Surrogate-model predictions

Hf0.5Zr0.5O2 in hafnia's polar orthorhombic form, with Hf and Zr in alternate (001) planes, manganese atom occupying a hafnium site paired with an oxygen vacancy by ML-predicted HSE06 (remark: shallow levels aren't counted) → ε(-3/-4) measured down from the conduction band edge 0.16 eV